Surrogate-model predictions

We ran ML-estimated HSE on the niobium–tellurium complex (Nb(Hf)–Te(O)) in monoclinic hafnium(IV) oxide (remark: shallow levels aren't counted) and found that its transition level above valence band (+5/+3) is 1.1 eV.